Task: estimate the ML-r²SCAN result for the neutral oxygen vacancy in La2Hf2O7 (lanthanum hafnate) (P21/c) (O-rich).
Answer: E_form 6.5 eV

Q: What does ML-r2SCAN with HSE06 band edges give for a nitrogen-on-silicon antisite defect in Si3N4 (silicon nitride) (P-43m) (remark: further charges may be stable)?
A: The (+1/0) level relative to the valence band maximum is 1.7 eV.

Task: estimate the ML-HSE06+SOC result for the interface of GaAsSb (50% Sb) with InAlAs (31.25% In) on a (001) In0.375Al0.625As substrate (remark: this method failed a lab check).
Answer: conduction band offset (second layer relative to the first layer) 0.3 eV

Q: What does ML-HSE06 give for a (010)-oriented surface of VAg2LiO4 (Cc) (from the bulk band edges)?
A: The VBM depth below vacuum is 6.6 eV.

Q: What does ML-r²SCAN give for La2InSn (Amm2)?
A: The K0 is 54 GPa.

Task: estimate the ML-r²SCAN result for SrSb2 (P21/c).
Answer: static dielectric constant κ 20

Task: estimate the ML-r2SCAN+rVV10 result for SnPbLi2Cl6 (R3).
Answer: hole eff. mass 2.8 mₑ

Task: estimate the ML-HSE06+SOC result for the interface of SiGe (28.125% Ge) with SiGe (18.75% Ge) on a (001) Ge substrate (remark: this method failed a lab check).
Answer: conduction band offset (second layer relative to the first layer) -0.1 eV

Q: What does ML-r²SCAN give for DyPdGe (Pnma)?
A: The shear modulus G is 54 GPa.

Task: estimate the ML-r2SCAN+rVV10 with HSE06 band edges result for the TiRu(100) (Pm-3m)/Sr3P2O8(01-12) (R-3m) contact (remark: this method failed a lab check).
Answer: φBn 2.4 eV

Q: What does ML-r2SCAN+rVV10 give for a neutral Se vacancy in AgCd2ScSe2S2 (P1) (Se-rich)?
A: The E_form is 2.5 eV.

Task: estimate the ML-evGW0 result for MgScAlS4 (I-4).
Answer: predicted bandgap energy 4.8 eV